Surrogate-model predictions

cubic LaN(100) covered by rhombohedral NdAlO3(0001) by surrogate r²SCAN+rVV10 → work of separation 1 J/m2
tetragonal TiAl(101) covered by hexagonal Ti(10-11) by surrogate r²SCAN+rVV10 → work of separation 3.8 J/m2